## Sb2Br9 in R3m
ML-r2SCAN+rVV10 results
interband ε2 (3 eV): 1.04

## Ba5Ho3Ga2Si2Ag5 in R-3m
ML-r2SCAN meta-GGA results
interband ε2 (3 eV): 9.5

## Sc5O5Cl in C2/m
ML-r2SCAN meta-GGA results
interband ε2 (3 eV): 1.56

## YAg2SnTe4 in I-4m2
ML-r2SCAN meta-GGA results
interband ε2 (3 eV): 13.5

## Y2CoPdC in P4/mmm
ML-r2SCAN meta-GGA results
interband ε2 (3 eV): 9.6

## Mg4Zn2AsAl in I-4m2
ML-r2SCAN meta-GGA results
interband ε2 (3 eV): 15.5

## Ag4Ga5Sn in Immm
ML-r2SCAN meta-GGA results
interband ε2 (3 eV): 8.1

## TaNb3Mo32 in P4/m
ML-r2SCAN meta-GGA results
interband ε2 (3 eV): 24.0

## YTa15Ge4 in P4/mmm
ML-r2SCAN meta-GGA results
interband ε2 (3 eV): 17.7

## Cs in Fddd
ML-r2SCAN meta-GGA results
interband ε2 (3 eV): 0.295

## CaNiAl3 in Pnma
ML-r2SCAN meta-GGA results
interband ε2 (3 eV): 15.8

## Sc3GeSb3Mo3Pt2 in P-3m1
ML-r2SCAN meta-GGA results
interband ε2 (3 eV): 18.7